Estimated by a model fitted to DFT

Compound	Symmetry	System	Theory	Result
α-aluminum oxide	-	B–N defect pair (BAl–NO)	ML-HSE	binding energy (positive if they attract) (Fermi level at mid-gap) 0.63 eV
germanium-I	-	Ga–Cr defect pair (Ga$_\text{Ge}$–Cr$_\text{i}$)	ML-predicted HSE	binding energy (positive if they attract) (Fermi level at mid-gap) 0.55 eV
wurtzite aluminum nitride	P6$_{3}$mc	Cl–Si defect pair (ClN–SiN)	estimated HSE	binding energy (positive if they attract) (Cl_N(+2) + Si_N(+1) → Cl_N–Si_N(+3)) -0.59 eV
baddeleyite-type hafnia	-	Li–Na defect pair (Li$_\text{i}$–Na$_\text{i}$)	ML-predicted HSE	binding energy (positive if they attract) (Li_i(+1) + Na_i(+1) → Li_i–Na_i(+2)) -0.07 eV
zincblende aluminum arsenide	-	O–S defect pair (OAs–SAs)	surrogate HSE	binding energy (positive if they attract) (O_As(+1) + S_As(+1) → O_As–S_As(+2)) -0.14 eV
wurtzite GaN	P63mc	Hf on Ga's site next to S on N's site	surrogate HSE	binding energy (positive if they attract) (between neutral defects) -0.75 eV
rutile tin dioxide	-	Be–F defect pair (BeSn–FO)	ML-HSE	binding energy (positive if they attract) (Be_Sn(+1) + F_O(+1) → Be_Sn–F_O(+2)) 0.43 eV
bixbyite indium(III) oxide	-	La–Sr defect pair (LaIn–SrIn)	ML-estimated HSE	binding energy (positive if they attract) (Fermi level at the conduction band's bottom) 0.02 eV
beta-silicon carbide	-	Be–S defect pair (BeSi–SC)	surrogate HSE	binding energy (positive if they attract) (Fermi level at mid-gap) 3.03 eV
diamond cubic Si	Fd-3m	N on Si's site next to interstitial Mn	ML-estimated HSE	binding energy (positive if they attract) (N_Si(-1) + Mn_i(+1) → N_Si–Mn_i(0)) 2.25 eV
beta-gallium(III) oxide	-	Cl–Mo defect pair (ClO–MoGa)	ML-estimated HSE	binding energy (positive if they attract) (between neutral defects) 0.02 eV
low quartz (silica)	-	Ca–O defect pair (Ca$_\text{Si}$–O$_\text{i}$)	surrogate HSE	binding energy (positive if they attract) (Ca_Si(+1) + O_i(+1) → Ca_Si–O_i(+2)) 2.6 eV